Sr$_{2}$Sn$_{5}$Al$_{3}$ (space group I222)
functional: ML-DFT-r2SCAN
interband part of Im ε(ω) at a photon energy of 2 eV: 25.8

Hf4GaC2N (space group P63/mmc), neutral N vacancy
functional: ML-DFT-r2SCAN
vacancy-induced change in total magnetic moment: -0.003 Bohr magnetons

Ru (0001)/Mo$_{2}$N (001) interface
functional: ML-r2SCAN+rVV10
interlayer distance at the interface: 2.19 Å

CoDy3O6 (space group Pnma)
functional: ML-r2SCAN+U
remark: 4f moments left out
μ_0M_s: 0.027 T

Zn$_{2}$Sb$_{2}$Se$_{6}$ (space group C2/m)
functional: ML-r2SCAN+rVV10 and r2SCAN
e⁻ polaron eff. mass: 0.45 m₀

In$_{31}$AlO$_{48}$ (space group R3)
functional: ML-r2SCAN and HSE06
peak electromechanical coupling k² of the shear thickness mode: 0.4 %

OsBr4 (space group Pbca)
functional: ML-r2SCAN+rVV10
CB1–CB2 separation within the CBM spin channel: 0.00 eV

MnCrTeO$_{6}$ (space group P2$_{1}$), 300 K
functional: ML-r2SCAN+U
anharmonic phonon linewidth as a percentage of phonon frequency (weighted by heat capacity): 1.00